Rough figures, taken from calculations and perturbed at random

Compound, System, Functional, Remark, Result
monoclinic HfO2, W on Hf's site next to a vacancy of Hf, approximate HSE06, W_Hf–v_Hf(-4) may not be converged; W_Hf–v_Hf can rearrange into a lower defect, ε(-3/-4) above the valence band maximum 4.21 eV
wurtzite AlN, C_N-Mg_Al pair, approximate HSE06, -, association energy for C_N(0) + Mg_Al(-1) → C_N–Mg_Al(-1) 0.3 eV
beta-Ga2O3, Fe substituting for Ga next to Mg on the Ga site, approximate HSE06, -, E_C − ε(+1/0) 3.71 eV
β-Si3N4, V_N-V_Si pair, approximate HSE06, v_Si can rearrange into a lower defect, binding energy (positive if they attract) (v_N(+1) + v_Si(0) → v_N–v_Si(+1)) 3.57 eV